Estimated by a model fitted to DFT

## ZnSe (F-43m), P migration by the interstitial mechanism, zinc-blende, charge +3
estimated DFT (r2SCAN) results
migration barrier: 1.22 eV

## 4H-SiC (P63mc), B on C's site next to interstitial K
ML-estimated hybrid DFT (HSE06) results
binding energy E_b (Fermi energy at the conduction band edge, positive means attraction): 0.83 eV